# Neural-network predictions for materials that may not exist

Crystal; Space group; Theory; Imaginary part of the interband dielectric function at 0.75 eV
Ir8Ga2In3Zr12; I4/mmm, #139; ML-r²SCAN; 44
Ag2Pd4Co; Cmmm, #65; ML-r²SCAN; 53
SbTe3; Pmm2; ML-r²SCAN+rVV10; 67
AgAuMg2; Fm-3m, #225; ML-r²SCAN; 20
AlRh5Sc4; P4/mmm, #123; ML-r²SCAN; 64
Nb7Ti2Zr8P7C; P-3m1, #164; ML-r²SCAN; 50
AuCu2Pt; P4/mmm, #123; ML-r²SCAN; 26
Au2Mg7; P-3m1, #164; ML-r²SCAN; 61